Surrogate-model predictions

| Formula | System | Functional | Eb for Li_Ca^× + Na_Ca^× → (Li_Ca–Na_Ca)^× (positive if bound) [eV] |
|---|---|---|---|
| fluorite calcium fluoride | Ca-site Na neighboring Ca-site Li (Na_Ca–Li_Ca) | surrogate HSE06 | 0.8 |